Crystal	Symmetry	System	Method	Remark	Result
monoclinic AgB2TaO6	C2/c, no. 15	-	ML-r²SCAN+rVV10	-	density 5.97 g/cm³
Mg4Al4ZnCu2	C2/m	-	ML-DFT (r2SCAN)	-	volume 17.3 Å³/atom
orthorhombic Sm3Zn11 intermetallic	Immm, no. 71	-	ML-DFT (r2SCAN)	-	density 7.83 g/cm³
Sr5Ru4O15	P-3c1	-	ML-r²SCAN and HSE06	-	electronic polarisability 47.8 Å³ per formula unit
orthorhombic europium tin oxide Eu2SnO5	Pnma, no. 62	-	ML-r²SCAN shifted to the HSE06 gap	-	birefringence at 589 nm 0.045
tetragonal magnesium platinum germanide MgPt7Ge2	I4/mmm, no. 139	-	ML-DFT (r2SCAN)	-	wavelength (dip in reflectance) 569 nm
MgZn2N2	P-3m1	interstitial H	ML-r²SCAN with HSE06 band edges	further charges may be stable	transition level below conduction band (+1/0) 0.00 eV
monoclinic RbPtP2S7	C2, no. 5	-	ML-DFT (r2SCAN)	-	highest phonon frequency 621 cm-1
trigonal TiRhFe intermetallic	P3m1, no. 156	-	ML-r²SCAN+rVV10	-	mean sound speed 3.16 km/s
tetragonal Hf2In5Si3Sn5N15	I4mm, no. 107	-	ML-r²SCAN+rVV10 shifted to the HSE06 gap	-	direct absorption at 589 nm 7.0 per μm
tetragonal ordered ZnGe0.5Si0.5P2(101) surface	I-4, no. 82	-	ML-DFT (r2SCAN)	-	filled surface states above valence top 0.240 eV
PtMg3Zn4	I4/mmm	-	ML-DFT (r2SCAN)	-	reflectance (550 nm) 72.8 %